Output of a DFT surrogate

Task: estimate the ML-r²SCAN+rVV10 result for a-Si0.494B0.23N0.276:H (13 at.% H, mass density 2.500 g cm⁻³) (remark: a learned potential made the glass).
Answer: Young's modulus (Y) 155 GPa

Task: estimate the ML-r2SCAN result for Mo–Co–Hf amorphous alloy (69 at.% Mo, 22 at.% Co and 9 at.% Hf) (remark: a learned potential made the glass; the modulus is about 15% above a fully relaxed glass's).
Answer: Young's modulus (Y) 153 GPa

Q: What does ML-r²SCAN+rVV10 give for amorphous Si32Mg5Te63 (remark: a learned potential made the glass)?
A: The Young's modulus (Y) is 18.8 GPa.

Task: estimate the ML-r²SCAN+rVV10 result for a-Y–H (51 at.% Y and 49 at.% H, mass density 1.579 g cm⁻³) (remark: a learned potential made the glass).
Answer: Young's modulus (Y) 47.0 GPa

Task: estimate the ML-r²SCAN+rVV10 result for amorphous hafnium zirconium tantalum oxide (Zr/(Hf+Zr+Ta) = 0.18, Ta/(Hf+Zr+Ta) = 0.15) (remark: a learned potential made the glass).
Answer: Young's modulus (Y) 141 GPa

Q: What does ML-r²SCAN+rVV10 give for amorphous Sn62Se22In10Zn6 oxide (remark: a learned potential made the glass)?
A: The Young's modulus (Y) is 100 GPa.

Q: What does ML-r²SCAN+rVV10 give for a-Se–S (78 at.% Se and 22 at.% S) (remark: a learned potential made the glass)?
A: The Young's modulus (Y) is 10.8 GPa.

Q: What does ML-r²SCAN+rVV10 give for a-MgTaON (20.9 at.% Mg, 19.3 at.% Ta, 40.6 at.% O and 19.1 at.% N) (remark: a learned potential made the glass)?
A: The Young's modulus (Y) is 130 GPa.